Machine-learning estimates, not calculations

HfO₂ in Pca2₁, La_Hf-Lu_Hf associate by estimated HSE (remark: shallow levels aren't counted) -> transition level above valence band (0/-2) 1.09 eV